These calculated values have been blurred a little, so none is exact

According to approximate HSE06, the Si-Ta pair (Si<sub>Hf</sub>–Ta<sub>Hf</sub>) in ferroelectric orthorhombic HfO<sub>2</sub> has a (-/2-) double acceptor level above the valence band of 5.25 eV.

According to approximate HSE06, the Al-N pair (Al<sub>Ga</sub>–N<sub>O</sub>) in monoclinic ZnGaInO<sub>4</sub> (P2/m, No. 10) (ordered alloy) has a binding energy of the complex for Al<sub>Ga</sub>[0] + N<sub>O</sub>[-] ⇌ (Al<sub>Ga</sub>–N<sub>O</sub>)[-] (positive if bound) of -0.17 eV.

At the approximate HSE06 level, the Hf-vacancy pair (Hf<sub>Zr</sub>–v<sub>Zr</sub>) in m-ZrO<sub>2</sub> (remark: the host may rearrange around Hf_Zr–v_Zr(-1); Hf_Zr–v_Zr can rearrange into a lower defect) shows a (-/4-) transition level above the valence band of 2.26 eV.

According to approximate HSE06, the N-Ti pair (N<sub>O</sub>–Ti<sub>Hf</sub>) in monoclinic ordered Hf<sub>0.5</sub>Zr<sub>0.5</sub>O<sub>2</sub> (Pc, No. 7) (ordered alloy) has a binding energy of the complex for N<sub>O</sub>[3+] + Ti<sub>Hf</sub>[0] ⇌ (N<sub>O</sub>–Ti<sub>Hf</sub>)[3+] (positive if bound) of 1 eV.

According to approximate HSE06, the Al-H pair (Al<sub>Si</sub>–H<sub>i</sub>) in β-Si<sub>3</sub>N<sub>4</sub> has a binding energy of the complex for Al<sub>Si</sub>[-] + H<sub>i</sub>[+] ⇌ (Al<sub>Si</sub>–H<sub>i</sub>)[0] (positive if bound) of 0.84 eV.

At the approximate HSE06 level, the Al-Li pair (Al<sub>Ga</sub>–Li<sub>Ga</sub>) in GaN shows a binding energy of the complex for neutral defects (positive if bound) of -0.46 eV.

At the approximate HSE06 level, the Ga-Se pair (Ga<sub>As</sub>–Se<sub>As</sub>) in GaAs shows a (0/-) acceptor level above the valence band of 0.63 eV.

At the approximate HSE06 level, the Zn-vacancy pair (Zn<sub>Al</sub>–v<sub>Al</sub>) in AlN (remark: Zn_Al–v_Al can rearrange into a lower defect; v_Al can rearrange into a lower defect) shows a binding energy of the complex for neutral defects (positive if bound) of 0.63 eV.

At the approximate HSE06 level, the Hf-N pair (Hf<sub>Al</sub>–N<sub>O</sub>) in θ-Al<sub>2</sub>O<sub>3</sub> shows a binding energy of the complex for Hf<sub>Al</sub>[+] + N<sub>O</sub>[+] ⇌ (Hf<sub>Al</sub>–N<sub>O</sub>)[2+] (positive if bound) of -0.14 eV.

At the approximate HSE06 level, the F-Sn pair (F<sub>O</sub>–Sn<sub>Zn</sub>) in ZnO shows a binding energy of the complex for Fermi energy at the valence band edge (positive if bound) of -1.12 eV.

According to approximate HSE06, C on O's site next to C on O's site in alpha-quartz SiO2 (P3221) (remark: C_O–C_O(-2) has rearranged away from the named sites; C_O–C_O(-4) may not be converged) has a (2-/4-) transition level above the valence band of 7.16 eV.

According to approximate HSE06, the Be-F pair (Be<sub>Si</sub>–F<sub>i</sub>) in 4H-SiC (P6<sub>3</sub>mc, No. 186) (remark: Be_Si–F_i can rearrange into a lower defect) has a binding energy of the complex for Fermi energy at the conduction band edge (positive if bound) of -1 eV.